InNiTm (space group #189)
functional: ML-r2SCAN
ΔH$_{f}$: -0.57 eV per atom

monolayer SnS on TaS2
functional: ML-r²SCAN+rVV10
unrelaxed work of separation W$_{sep}$: 0.44 J/m²

F-43m ZnTe(110) on P63mc ZnO(11-20)
functional: ML-r²SCAN+rVV10 with HSE06 band edges
hole barrier from ZnTe into ZnO: 1.85 eV

(20$\bar{1}$)-oriented Au$_{3}$SrGe$_{2}$ surface (space group #12)
functional: ML-r2SCAN
r²SCAN adsorption energy of H: -0.02 eV

Pt$_{2}$Mg$_{3}$O$_{7}$ (space group #42), pair of Mg_Pt and Pt_Mg antisite defects, charge: 0
functional: ML-r2SCAN
energy cost of swapping two nearby atoms: 0.97 eV

Pt/F-terminated diamond(100) interface
functional: ML-r2SCAN
areal energy density of the interface: -2.42 J/m²

Ta$_{4}$Bi$_{5}$NaO$_{18}$ (space group #8), Va$_{O}$ center
functional: ML-DD-RSH-CAM
remark: further charges may be stable
charge-state transition level (+/0) referenced to the VBM: 4.21 eV

Hf$_{2}$MgSc$_{2}$ (space group #166)
functional: ML-r2SCAN
estimated energy gap: 0.00 eV

OsTaO$_{4}$ (space group #12), Va$_{O}$[0] center, O-rich growth conditions
functional: ML-r2SCAN
ΔE$_{f}$: 4.46 eV

SrBe2(AsO4)2 (space group P-3m1)
functional: ML-r2SCAN
average electron effective mass: 0.52 m_0

RuZnF$_{7}$ (space group #14)
functional: ML-r²SCAN+rVV10
hole effective mass m$_{p}$*: 18.5 m_0

OsTc$_{6}$Br$_{10}$ (space group #2)
functional: ML-r²SCAN+U
average electron effective mass: 7.0 m_0

LiBe2AlTe4 (space group I-42m)
functional: ML-r2SCAN
clamped-ion permittivity ε$_{∞}$ computed with the r2SCAN functional: 6.39

PdLa (space group #63)
functional: ML-r2SCAN
bulk resistivity at room temperature: 21.7 micro-ohm cm

PtS$_{2}$ (platinum disulphide) (space group #166), N$_{S}$ center, in the growth regime where the defect forms most readily
functional: ML-r²SCAN+rVV10 with HSE06 band edges
remark: further charges may be stable
formation energy with the Fermi level at midgap: 3.76 eV

Bi$_{8}$V$_{9}$K$_{12}$As$_{3}$O$_{48}$ (space group #15)
functional: ML-G0W0 with spin-orbit coupling
estimated energy gap: 4.54 eV

(10$\bar{1}$4)-oriented Pt$_{4}$Mn$_{3}$ surface (space group #166)
functional: ML-r2SCAN
r²SCAN adsorption energy of NO: -0.66 eV

Ni(H) alloy at 900 K
functional: ML-r2SCAN
free energy change per solute atom on segregation from the bulk to grain boundaries: -0.26 eV

Pd$_{14}$MoCu$_{2}$GaMn$_{2}$ (space group #84)
functional: ML-r2SCAN
plasma frequency: 2.95 eV

UIrNb2O10 (space group Fddd)
functional: ML-r2SCAN
mean κ$_{lat}$ at room temperature with no phonon–isotope scattering (r2SCAN phonon BTE): 5.7 W/mK

AgGa$_{2}$In$_{2}$Ba (space group #111)
functional: ML-revTPSS
estimated energy gap: 0.00 eV

TaMnScSrO$_{6}$ (space group #4)
functional: ML-r²SCAN+U
bulk modulus: 163 GPa

NaSr2Hf2AlO8 (space group C2/m), (100) surface, from the bulk band edges
functional: ML-r2SCAN
ionization potential: 5.32 eV

Al$_{4}$InAg$_{5}$Ba$_{2}$ (space group #38)
functional: ML-r2SCAN
plasma frequency: 2.59 eV

RhPd$_{2}$Se$_{4}$ (space group #166)
functional: ML-r2SCAN
bulk resistivity at room temperature: 55 micro-ohm cm

(101)-oriented Sn$_{2}$Ag$_{2}$CuYSe$_{5}$ surface (space group #19), from the bulk band edges
functional: ML-HSE06
ionization potential: 5.30 eV

AuSn(0001) contact to NaBiO$_{3}$(0001)
functional: ML-r²SCAN+rVV10 with HSE06 band edges
remark: this method failed a lab check
Φ$_{Bn}$: -0.65 eV

As (arsenic) (space group #166), isolated Ga solute atom
functional: ML-r²SCAN+rVV10
impurity solution energy relative to its pure element: 0.13 eV

hexagonal La(0001) with a TaN(10$\bar{1}$0) [P$\bar{6}$m2] overlayer
functional: ML-r²SCAN+rVV10
remark: this method failed a lab check
work of separation: 2.81 J/m²

HgIn(11$\bar{2}$0) with an Y$_{2}$BiO$_{2}$(001) overlayer
functional: ML-r²SCAN+rVV10
remark: this method failed a lab check
work of separation: 2.07 J/m²

BiNbMnTi$_{3}$ (space group #63)
functional: ML-r2SCAN
elastic shear modulus: 52 GPa

C10H24N2O2 (space group P-1)
functional: ML-r²SCAN+rVV10
hole effective mass m$_{p}$*: 9.6 m_0